Machine-learning estimates, not calculations

{"formula": "2H-MoS2", "case": "Mn_Mo-Se_S complex", "xc": "estimated HSE06", "remark": "shallow levels aren't counted", "transition level above valence band (+1/0) [eV]": 0.38}
{"formula": "wurtzite AlN", "sg": "P63mc", "case": "Sc on Al's site next to Y on Al's site", "xc": "ML-estimated HSE06", "binding energy (positive if they attract) (Sc_Al(0) + Y_Al(+1) → Sc_Al–Y_Al(+1)) [eV]": 0}
{"formula": "baddeleyite-type HfO2", "case": "Al_Hf-Te_O complex", "xc": "ML-predicted HSE06", "binding energy (positive if they attract) (between neutral defects) [eV]": 3.03}
{"formula": "β-Ga2O3", "sg": "C2/m", "case": "Hf on Ga's site next to interstitial C", "xc": "ML-HSE06", "binding energy (positive if they attract) (Fermi level at the conduction band's bottom) [eV]": 0.21}
{"formula": "hafnon (HfSiO4)", "case": "Ba_Hf-Zr_Si complex", "xc": "ML-predicted HSE06", "binding energy (positive if they attract) (Ba_Hf(+1) + Zr_Si(0) → Ba_Hf–Zr_Si(+1)) [eV]": 0.32}
{"formula": "rutile TiO2", "case": "diffusion of interstitial Zr, doubly positive", "xc": "ML-r²SCAN", "migration barrier [eV]": 1.71}
{"formula": "ordered Hf0.5Zr0.5O2", "sg": "Pc", "case": "Sc_Hf-Sc_Zr complex, ordered arrangement of the alloy atoms", "xc": "surrogate HSE06", "binding energy (positive if they attract) (Sc_Hf(0) + Sc_Zr(0) → Sc_Hf–Sc_Zr(0)) [eV]": 0.86}
{"formula": "4H-SiC", "case": "P_Si-Te_C complex", "xc": "ML-estimated HSE06", "remark": "shallow levels aren't counted", "transition level above valence band (+1/0) [eV]": 3.1}
{"formula": "corundum (Al2O3)", "case": "Li_Al-Na_i complex", "xc": "estimated HSE06", "remark": "shallow levels aren't counted", "transition level above valence band (+2/+1) [eV]": 0.32}
{"formula": "baddeleyite (ZrO2)", "case": "Ag_Zr-K_i complex", "xc": "ML-estimated HSE06", "remark": "shallow levels aren't counted", "transition level above valence band (+1/0) [eV]": 0.63}
{"formula": "α-quartz SiO2", "sg": "P3221", "case": "Se on O's site next to interstitial O", "xc": "surrogate HSE06", "binding energy (positive if they attract) (Se_O(0) + O_i(-2) → Se_O–O_i(-2)) [eV]": 0.88}
{"formula": "GaAs", "case": "C_As-In_Ga complex", "xc": "estimated HSE06", "binding energy (positive if they attract) (between neutral defects) [eV]": 0.07}
{"formula": "Si", "case": "Cl_i-Fe_i complex", "xc": "estimated HSE06", "binding energy (positive if they attract) (Fermi level at the valence band's top) [eV]": 0.01}
{"formula": "CuAu-I ordered In0.5Ga0.5As", "sg": "P-4m2", "case": "Hf_In-S_As complex, ordered arrangement of the alloy atoms", "xc": "ML-HSE06", "remark": "shallow levels aren't counted", "transition level above valence band (+2/0) [eV]": 0.52}
{"formula": "rutile SnO2", "sg": "P4_2/mnm", "case": "S_O-Sb_Sn complex", "xc": "ML-HSE06", "binding energy (positive if they attract) (S_O(+4) + Sb_Sn(+1) → S_O–Sb_Sn(+5)) [eV]": -1.19}
{"formula": "Ge", "case": "N_Ge-F_i complex", "xc": "ML-HSE06", "remark": "shallow levels aren't counted", "transition level above valence band (0/-2) [eV]": 0.75}